{"formula": "Na3As6N11", "sg": "Ama2", "case": "at 300 K", "xc": "ML-r2SCAN", "isotopically pure κph [W/m-K]": 3.12}
{"formula": "In0.25Al0.6875Ga0.0625As0.75P0.25–ZnSe heterointerface grown on In0.125Ga0.875As(001)", "xc": "ML-HSE06+SOC", "remark": "this method failed a lab check", "valence-band offset (In0.25Al0.6875Ga0.0625As0.75P0.25 minus ZnSe) [eV]": 0.49}
{"formula": "Ag(001) coating on LiF(001) (rock salt type)", "xc": "ML-r2SCAN+rVV10 with HSE06 band edges", "φBn [eV]": 6.07}
{"formula": "In0.42Ga0.22Sn0.22Si0.14O1.68 glass", "xc": "ML-r2SCAN", "remark": "a learned potential made the glass", "static relative permittivity": 13.0}
{"formula": "strontium manganese chromium oxide Sr6Mn2Cr2O13", "sg": "No. 2", "xc": "ML-r2SCAN", "shear modulus G [GPa]": 80}
{"formula": "CsK3As2O5", "sg": "Cm", "xc": "ML-r2SCAN+U and HSE06", "static k value": 7.4}
{"formula": "strontium tin arsenide Sr5SnAs2", "sg": "No. 140", "xc": "ML-r2SCAN+rVV10", "predicted bandgap energy [eV]": 0.00}
{"formula": "stack of two ThTe2Br2 monolayers", "xc": "ML-r2SCAN+rVV10", "remark": "this method failed a lab check", "work of separation W_sep [J/m2]": 0.229}
{"formula": "PS2Y3", "sg": "No. 71", "xc": "ML-r2SCAN", "shear modulus G [GPa]": 60}
{"formula": "YPd2", "sg": "I4/mmm", "xc": "ML-PBEsol+SOC", "bulk resistivity at room temperature [μΩ·cm]": 9.2}
{"formula": "calcium nickel selenide CaNi3Se4", "sg": "No. 166", "xc": "ML-r2SCAN", "predicted bandgap energy [eV]": 0.00}
{"formula": "Sc0.58Ti0.42O1.71 glass", "xc": "ML-r2SCAN+rVV10", "remark": "a learned potential made the glass", "density ρ [g/cc]": 3.90}